Estimated by a model fitted to DFT

Q: What does ML-predicted r2SCAN+rVV10 give for orthorhombic ScGe(010)/hexagonal Hf(0001)?
A: The interfacial work of separation is 2.69 J m⁻².

Q: What does ML-predicted r2SCAN+rVV10 give for tetragonal TaMoN(001)/tetragonal Cr₅B₃(112)?
A: The interfacial work of separation is 3.25 J m⁻².

Q: What does ML-predicted r2SCAN+rVV10 give for tetragonal Sn(100)/monoclinic TaON(111̄) (remark: this method failed a lab check: work of separation)?
A: The interfacial work of separation is 0.66 J m⁻².

Task: estimate the ML-predicted r2SCAN+rVV10 result for P-6m2 MoC(11-20) on I41/amd YSi2(101).
Answer: interfacial work of separation 2.92 J m⁻²

Q: What does ML-predicted r2SCAN+rVV10 give for cubic FeRh(111)/trigonal CaMg₂Sb₂(0001) (remark: this method failed a lab check: work of separation)?
A: The interfacial work of separation is 2.1 J m⁻².

Task: estimate the ML-predicted r2SCAN+rVV10 result for tetragonal MoO₂(100)/cubic TbHg(110).
Answer: interfacial work of separation 2.66 J m⁻²

Q: What does ML-predicted r2SCAN+rVV10 give for tetragonal PdHg(110)/cubic ZnTe(111)A (remark: this method failed a lab check: work of separation)?
A: The interfacial work of separation is 0.82 J m⁻².

Task: estimate the ML-predicted r2SCAN+rVV10 result for cubic Ir(111)/antifluorite Ir₂P(100).
Answer: interfacial work of separation 5.26 J m⁻²

Q: What does ML-predicted r2SCAN+rVV10 give for P-6m2 WC(10-10) on I4/mmm WSi2(101)?
A: The interfacial work of separation is 3.91 J m⁻².

Q: What does ML-predicted r2SCAN+rVV10 give for rhombohedral MgTiO₃(011̄2)/orthorhombic TlAgTe(100)?
A: The interfacial work of separation is 0.53 J m⁻².

Task: estimate the ML-predicted r2SCAN+rVV10 result for Pnma TiSi(210) on Fm-3m NbC(100).
Answer: interfacial work of separation 1.92 J m⁻²

Task: estimate the ML-predicted r2SCAN+rVV10 result for cubic RbF(100)/cubic ZnSe(100).
Answer: interfacial work of separation 0.58 J m⁻²

Task: estimate the ML-predicted r2SCAN+rVV10 result for monoclinic MgWO₄(010)/tetragonal Sr₄As₂O(001).
Answer: interfacial work of separation 1.04 J m⁻²

Task: estimate the ML-predicted r2SCAN+rVV10 result for Pbcn Mo2C(111) on I41md TaP(101).
Answer: interfacial work of separation 3.82 J m⁻²

Task: estimate the ML-predicted r2SCAN+rVV10 result for CsCl-type YAg(111)/face-centered cubic Pd(111).
Answer: interfacial work of separation 3.87 J m⁻²

Q: What does ML-predicted r2SCAN+rVV10 give for P-6m2 MoC(10-10) on I-42d ZnSnAs2(100) (remark: this method failed a lab check: work of separation)?
A: The interfacial work of separation is 1.71 J m⁻².